Machine-learning estimates, not calculations

When an indium–chlorine defect pair (In_C–Cl_i) in 4H-silicon carbide is calculated with ML-HSE, the Eb (positive means attraction) for EF = Ev + Eg/2 is 1.11 eV. When a carbon–silicon defect pair (C_Hf–Si_O) in monoclinic hafnia is calculated with ML-estimated HSE, the Eb (positive means attraction) for neutral pair from neutral constituents is 3.84 eV. When a tellurium–zinc defect pair (Te_N–Zn_Ga) in wurtzite gallium nitride [P63mc, no. 186] is calculated with ML-HSE, the Eb (positive means attraction) for (Te_N-Zn_Ga)^{2+} from Te_N^{2+} + Zn_Ga^{0} is 1.63 eV.